Estimated by a model fitted to DFT

ML-estimated r²SCAN+rVV10 run on ZnSiO3(110) with a Th(111) overlayer (remark: this method failed a lab check: work of separation) finished: interface separation energy = 2.28 J/m²
ML-estimated r²SCAN+rVV10 run on P63/mmc Tc(10-11) on P4/mmm CuAu(110) finished: interface separation energy = 4.15 J/m²
ML-estimated r²SCAN+rVV10 run on SrAs(10-10) with a HfRu(100) overlayer (remark: this method failed a lab check: work of separation) finished: interface separation energy = 2.44 J/m²
ML-estimated r²SCAN+rVV10 run on SnSe2(0001) with a BaAu2P4(011) overlayer finished: interface separation energy = 0.48 J/m²
ML-estimated r²SCAN+rVV10 run on NbSe2(0001) with a ZrB12(111) overlayer finished: interface separation energy = 1.35 J/m²
ML-estimated r²SCAN+rVV10 run on Hf2Si(001) with a CaAg(010) overlayer finished: interface separation energy = 1.93 J/m²
ML-estimated r²SCAN+rVV10 run on Mo3Te4(10-11) with a W5Si3(101) overlayer finished: interface separation energy = 2.1 J/m²
ML-estimated r²SCAN+rVV10 run on SrMg2N2(0001) with a B6P(01-12) overlayer finished: interface separation energy = 1.94 J/m²
ML-estimated r²SCAN+rVV10 run on P63/mmc Os(0001) on Fm-3m BaF2(111) (remark: this method failed a lab check: work of separation) finished: interface separation energy = 0.7 J/m²
ML-estimated r²SCAN+rVV10 run on Si(111) with a PbI2(0001) [4H polytype] overlayer finished: interface separation energy = 0.47 J/m²
ML-estimated r²SCAN+rVV10 run on ZnCN2(110) with a Ta2GaC(0001) overlayer (remark: this method failed a lab check: work of separation) finished: interface separation energy = 1.75 J/m²
ML-estimated r²SCAN+rVV10 run on BaO-terminated cubic perovskite-structured BaZrO3(001) with a Pb(111) overlayer (remark: this method failed a lab check: a work of adhesion's change between two substrates) finished: work of interfacial separation per unit area = 0.56 J/m²
ML-estimated r²SCAN+rVV10 run on Gd2BiO2(101) with a Nb(110) overlayer finished: interface separation energy = 2.42 J/m²
ML-estimated r²SCAN+rVV10 run on Mg2Sn(111) with a hexagonal Co(0001) overlayer (remark: this method failed a lab check: work of separation) finished: interface separation energy = 1.83 J/m²
ML-estimated r²SCAN+rVV10 run on lithium niobate-structured LiNbO3(11−20) with a Mg(0001) overlayer (remark: this method failed a lab check: a work of adhesion's change between two substrates) finished: work of interfacial separation per unit area = 1.14 J/m²
ML-estimated r²SCAN+rVV10 run on RbHoS2(0001) with an As2Te3(001) overlayer finished: interface separation energy = 0.29 J/m²